Estimates, from a fitted model

For each compound: ML-estimated highest Γ-point phonon frequency [cm⁻¹]; ML-estimated thermal conductivity [W/mK]
GdYbS$_{3}$ (gadolinium ytterbium sulfide): 321, 1.5
Co2ZnP2H2O9: 2219, 2.4
GeBrN: 896, 6.7
Na$_{3}$As$_{2}$Al (No. 14): 374, 1.6
Eu$_{16}$Nb$_{5}$N$_{19}$ (europium niobium nitride): 560, 3.5
CsO$_{3}$ (cesium oxide): 1188, 0.8
praseodymium aluminium borate: 1382, 6.1
Eu$_{3}$Ge$_{3}$Ga: 238, 1.4
Y$_{2}$Hf$_{2}$Se$_{5}$S$_{2}$: 305, 1.4
Cr$_{3}$SnO (chromium tin oxide): 459, 3.4
BaSrHf2S6: 417, 1.2
Al3Rb3Cl: 326, 5.4
Ni$_{2}$AlTaO$_{6}$ (nickel aluminum tantalum oxide): 829, 4.6
Tl4Ga6Co3Te12Se2: 259, 0.68
PtFeO$_{2}$ (platinum iron oxide): 686, 90
Sr$_{3}$Eu$_{2}$Al$_{3}$NiH$_{21}$: 1731, 2.5
PdIn2 (Pa-3): 160, 80
CoMoPb$_{2}$O$_{6}$ (cobalt molybdenum lead oxide): 805, 1.5
ScO$_{6}$ (scandium oxide): 1348, 2.4
CaZnO$_{3}$ (calcium zinc oxide): 768, 3.0
F₆KRb₂Y: 462, 1.5
Ba$_{3}$Ta$_{2}$CuO$_{9}$ (barium tantalum copper oxide) (No. 164): 818, 2.5
AgAl$_{2}$Se$_{3}$I (No. 82): 385, 0.62
K$_{2}$NaGa$_{0.98}$Cr$_{0.02}$F$_{6}$: 548, 2.6